# Predictions of a model fitted to DFT for known or invented materials (not simulated directly)

| Crystal | Symmetry | System | Method | Result |
|---|---|---|---|---|
| Sr3Li2Al3Tl4S12 | Pmn21 | - | ML-r2SCAN meta-GGA | ωp,min 0.34 eV |
| Cmc21 BaZnF4(010) on Pmc21 ScAlN2(110) [wurtzite (10-10)] | - | - | ML-r2SCAN+rVV10 with HSE06 band edges | CBO (BaZnF₄ − ScAlN₂) -1.25 eV |
| cubic Fe₄P₆OS₁₂ | No. 217 | - | ML-r2SCAN meta-GGA | transverse speed of sound 2.64 km/s |
| SrV(PO4)2 | C2/m | (100) surface, from the bulk band edges | ML-HSE06 hybrid DFT | EA 6.12 eV |